Estimates, from a fitted model

ML-estimated electron affinity [eV]
Na3YF6, -0.10
Ge0.24Te0.2Pb0.8Se0.76, 4.06
LiK2P, 1.60
BrO3, 4.36
CsK2As, 0.90
As0.1P0.9, 4.02
CO5N2InBr3 (Pm-3m), 3.96
Na5Zn4Sn5H4O17N, 3.78
Zr0.8Hf0.2Se2, 5.04
BaTl2SnS4, 3.43
CsAg2Sb, 2.04
K3AgC4O4Br4, 2.92
Zr0.729Ge0.081Se2 (P-3m1), 4.77
SeO, 4.14
Sn0.987Ge0.01Se, 4.05
TePH6Cl3O, 3.16
SnH6CNF3, 2.39
GaGe3N5, 4.08
Li10N2.82O0.18Cl, 2.01
Cs3PtBr5, 2.85
LiEu4C3Br3N6, 2.97
CH6NPbF3, 2.45
Ba0.2Pb0.8ZrO3 (Pm-3m), 1.96
Yb2Al3As3P2, 4.14